formula; symmetry; system; functional; remark; result
Ga₂Te₅ (221); Cmc2₁, #36; from the bulk band edges; ML-DFT (r2SCAN); -; IP 5.21 eV
Ba2PdUO6; C2/m; -; ML-hybrid DFT (HSE06); -; ion-clamped dielectric constant 4.76
Li4InO; F-43m; (100) surface; ML-DFT (r2SCAN); -; surface energy per unit area 0.56 J/m^2
CsAgO; I4/mmm, #139; strontium at the silver position (Sr(Ag)); ML-hybrid DFT (HSE06); further charges may be stable; (+/0) donor level above the valence band 2.39 eV
Eu3Nb4O12; Im-3; -; ML-PBEsol + SOC; -; electron-phonon resistivity at 300 K 39.2 uOhm cm
Tl₃Pu₂ZrTe₆ (001); C2/m, #12; -; ML-r2SCAN+rVV10; -; surface energy per unit area 0.38 J/m^2
amorphous S89Al11 oxynitride with 26% N; -; -; ML-hybrid DFT (HSE06); a learned potential made the glass; estimated band gap E_g including band-tail states 4.24 eV
Cu₂PdSn (130); Pmmn, #59; -; ML-RPBE; -; energy of nitrogen adsorption with the revised Perdew–Burke–Ernzerhof (RPBE) functional 1.34 eV
Si–Te–Se glass (33 at.% Si, 32 at.% Te and 35 at.% Se); -; -; ML-r2SCAN+rVV10; a learned potential made the glass; formation energy relative to the pure elements -0.19 eV atom⁻¹
V₂H₈C₇SO₇; P-6, #174; -; ML-DFT (r2SCAN); -; electronic part of the relative permittivity at the r²SCAN level 3.41
YCu₂–AlGaAs₂(110) interface; -; -; ML-DFT (r2SCAN); -; energy per unit interface area -0.61 J/m^2
Gd3SbO7; C2221; -; ML-hybrid DFT (HSE06); -; ion-clamped dielectric constant 3.87
Sr2Zn2As3; C2/m; Ge on As's site, in the growth that favours it most; ML-r2SCAN with HSE06 band edges; further charges may be stable; energy of defect formation with the Fermi level at the gap centre 1.05 eV
Si-Ti-O glass (cation ratio Si:Ti = 98:2); -; -; ML-DFT (r2SCAN); a learned potential made the glass; DC dielectric constant 3.78
LiCrN₂; Cmce, #64; -; ML-DFT (PBEsol); -; ΔE_f -0.62 eV atom⁻¹
Cs₃GdSb₂O₆; R-3m, #166; -; ML-r2SCAN+U; -; average linear thermal expansion coefficient at 300 K 15.1 ppm/K